Estimated by a model fitted to DFT

estimated r2SCAN+rVV10 run on orthorhombic BaSiN2(010) with a trigonal silicon nitride (10-10) overlayer finished: interfacial work of separation = 2.3 J/m^2
estimated r2SCAN+rVV10 run on monoclinic scandium niobate (110) with a tetragonal niobium arsenide (001) overlayer (remark: this method failed a lab check: work of separation) finished: interfacial work of separation = 1.62 J/m^2